Properties predicted by machine learning for materials that may not exist (not simulated directly).

- Co2NiAl3 (space group P-3m1), (11-24) surface: ML-PBEsol work function 4.71 eV